Surrogate-model predictions

- cubic InP(110) with a tetragonal AgGaSe$_2$(101) overlayer: ML-r2SCAN+rVV10 interfacial work of separation 0.65 J/m^2